Values estimated by a neural network (not simulated directly)

[ML-r2SCAN+rVV10] H19C13SI3O (space group P-1, triclinic): distance to the next valence band = 0.14 eV
[ML-r2SCAN] InPd2Ti2Sb (space group I-42d, tetragonal): distance to the next valence band = 0.00 eV